Surrogate-model predictions

When the Ti_Al-Cu_i complex in α-Al2O3 is calculated with ML-estimated HSE06 (remark: shallow levels aren't counted), the CBM-referenced depth of ε(+1/0) is 2.77 eV.

We ran surrogate HSE06 on Re on Hf's site next to Sn on Hf's site in ferroelectric orthorhombic HfO2 (remark: shallow levels aren't counted) and found that its transition level above valence band (+2/+1) is 2.67 eV.